Q: What does ML-r²SCAN+rVV10 give for a dilute Ga dopant in Bi-II?
A: The dissolution energy from the elemental solute is 0.42 eV.

Task: estimate the ML-r2SCAN result for a dilute Al dopant in Au.
Answer: dissolution energy from the elemental solute -0.82 eV